crystal & theory & remark & electron tunneling barrier [eV] \\
\hline
interface between a-Sc$_{0.6}$Si$_{0.4}$O$_{1.03}$N$_{0.44}$ and 4H-SiC & ML-r2SCAN with hybrid band edges & a learned potential made the glass; this method failed a lab check & 1.10 \\
interface between a-Hf$_{0.8}$Ti$_{0.2}$O$_{1.45}$N$_{0.36}$ and single-layer MoTe$_2$ & ML-r2SCAN with hybrid band edges & a learned potential made the glass; this method failed a lab check & 1.03 \\
interface between a-Ta$_{0.6}$Ho$_{0.4}$O$_{2.1}$ and 4H-SiC & ML-r2SCAN with hybrid band edges & a learned potential made the glass; this method failed a lab check; 4f levels left out & 0.31 \\
interface between a-Al$_{0.8}$Sc$_{0.2}$O$_{1.5}$ and single-layer WS$_2$ & ML-r2SCAN with hybrid band edges & a learned potential made the glass; this method failed a lab check & 2.05 \\
amorphous Al0.7Si0.3O0.66N0.66 on Si3Ge & ML-r2SCAN with hybrid band edges & a learned potential made the glass; this method failed a lab check & 1.69 \\
interface between a-Al$_{0.7}$Lu$_{0.3}$O$_{1.29}$N$_{0.14}$ and GaN & ML-r2SCAN with hybrid band edges & a learned potential made the glass; this method failed a lab check & 1.99 \\
interface between a-Zr$_{0.9}$Hf$_{0.1}$O$_{1.71}$N$_{0.19}$ and 4H-SiC & ML-r2SCAN with hybrid band edges & a learned potential made the glass; this method failed a lab check & 0.08 \\
interface between a-La$_{0.9}$In$_{0.1}$O$_{1.5}$ and GaN & ML-r2SCAN with hybrid band edges & a learned potential made the glass; this method failed a lab check & 1.24 \\
interface between a-La$_{0.9}$Hf$_{0.1}$O$_{0.94}$N$_{0.4}$ and GaN & ML-r2SCAN with hybrid band edges & a learned potential made the glass; this method failed a lab check & 0.73 \\
interface between a-Nb$_{0.7}$Ti$_{0.3}$O$_{2.35}$ and 4H-SiC & ML-r2SCAN with hybrid band edges & a learned potential made the glass; this method failed a lab check & -0.22 \\
interface between a-Ga$_2$Ti$_2$O$_7$ and single-layer MoS$_2$ & ML-r2SCAN with hybrid band edges & a learned potential made the glass; this method failed a lab check & 0.94 \\
amorphous P0.8Y0.2O2.3 on Ge & ML-r2SCAN with hybrid band edges & a learned potential made the glass; this method failed a lab check & 4.68 \\
interface between a-P$_{0.7}$Y$_{0.3}$O$_{1.6}$N$_{0.4}$ and single-layer MoS$_2$ & ML-r2SCAN with hybrid band edges & a learned potential made the glass; this method failed a lab check & 3.07 \\
interface between a-Zr$_{0.7}$Lu$_{0.3}$O$_{1.85}$ and GaAs & ML-r2SCAN with hybrid band edges & a learned potential made the glass; this method failed a lab check & 1.74 \\
amorphous Y0.6Hf0.4O1.24N0.31 on 4H-SiC & ML-r2SCAN with hybrid band edges & a learned potential made the glass; this method failed a lab check & 0.12 \\
amorphous In0.8Tm0.2O1.5 on GaN & ML-r2SCAN with hybrid band edges & a learned potential made the glass; this method failed a lab check; 4f levels left out & -1.28 \\
interface between a-ZrO$_2$ and GaP & ML-r2SCAN with hybrid band edges & a learned potential made the glass; this method failed a lab check & 0.91 \\
amorphous La0.6Ge0.4O0.79N0.34 on Ge7Sn & ML-r2SCAN with hybrid band edges & a learned potential made the glass; this method failed a lab check & 2.23 \\
amorphous Si1O1.22N0.52 on GaN & ML-r2SCAN with hybrid band edges & a learned potential made the glass; this method failed a lab check & 3.37 \\
amorphous B0.6Lu0.4O1.5 on Si & ML-r2SCAN with hybrid band edges & a learned potential made the glass; this method failed a lab check & 2.40 \\
interface between a-Si$_{0.8}$B$_{0.2}$O$_{1.9}$ and single-layer WSe$_2$ & ML-r2SCAN with hybrid band edges & a learned potential made the glass; this method failed a lab check & 2.55 \\
interface between a-Si$_{0.7}$Ta$_{0.3}$O$_{1.31}$N$_{0.56}$ and single-layer WSe$_2$ & ML-r2SCAN with hybrid band edges & a learned potential made the glass; this method failed a lab check & 0.77 \\
interface between a-As$_{0.9}$Ba$_{0.1}$O$_{2.35}$ and GaAs & ML-r2SCAN with hybrid band edges & a learned potential made the glass; this method failed a lab check & 1.03 \\
interface between a-B$_{0.7}$Ca$_{0.3}$O$_{1.35}$ and Ge & ML-r2SCAN with hybrid band edges & a learned potential made the glass; this method failed a lab check & 3.93 \\